Values estimated by a neural network for known or invented materials (not calculations):

With ML-r²SCAN+rVV10, we obtain for 1L PdS2 contacted by TiSe2 an unrelaxed work of adhesion of 0.28 J m-2.

Calculations on monolayer antimonene on Au(100) with ML-r²SCAN+rVV10 yield an unrelaxed work of adhesion of 1.07 J m-2.

Calculations on 1L PtSe2 contacted by Pt3Sn (111) with ML-r²SCAN+rVV10 yield an unrelaxed work of adhesion of 1.20 J m-2.

With ML-r²SCAN+rVV10, we obtain for 1L WSe2 contacted by RhTe2 an unrelaxed work of adhesion of 0.32 J m-2.

With ML-r²SCAN+rVV10, we obtain for 1L WSSe (S side down) contacted by TiN (100) an unrelaxed work of adhesion of 0.69 J m-2.

Calculations on 1L MoSe2 contacted by CoSi2 (110) with ML-r²SCAN+rVV10 yield an unrelaxed work of adhesion of 0.66 J m-2.

With ML-r²SCAN+rVV10, we obtain for monolayer PdSe2 on VS2 an unrelaxed work of adhesion of 0.30 J m-2.

Calculations on 1L GaTe contacted by NbS2 with ML-r²SCAN+rVV10 yield an unrelaxed work of adhesion of 0.29 J m-2.

Calculations on monolayer phosphorene on CoSi2(111) with ML-r²SCAN+rVV10 yield an unrelaxed work of adhesion of 1.28 J m-2.

With ML-r²SCAN+rVV10, we obtain for monolayer MoTe2 on ZrSiSe an unrelaxed work of adhesion of 0.31 J m-2.

Calculations on 1L SnS2 contacted by Sb (01-12) with ML-r²SCAN+rVV10 yield an unrelaxed work of adhesion of 0.34 J m-2.

With ML-r²SCAN+rVV10, we obtain for 1L PtS2 contacted by 1T-TaS2 an unrelaxed work of adhesion of 0.28 J m-2.

With ML-r²SCAN+rVV10, we obtain for monolayer ZrSe3 on Ti2CCl2 an unrelaxed work of adhesion of 0.29 J m-2.

Calculations on 1L SnSe2 contacted by Ta2Se with ML-r²SCAN+rVV10 yield an unrelaxed work of adhesion of 0.45 J m-2.

With ML-r²SCAN+rVV10, we obtain for monolayer PtSe2 on TiSe2 an unrelaxed work of adhesion of 0.28 J m-2.

Calculations on monolayer InSe on Pt(111) with ML-r²SCAN+rVV10 yield an unrelaxed work of adhesion of 0.88 J m-2.